Output of a DFT surrogate for real and hypothetical materials (not first-principles results).

With ML-DFT (r2SCAN), we obtain for amorphous HfSiO4 with a largely disordered Be3Pt metal gate, with 2 interfacial O atoms per nm² (remark: a learned potential made the glass) a unrelaxed work of separation of 2.5 J/m².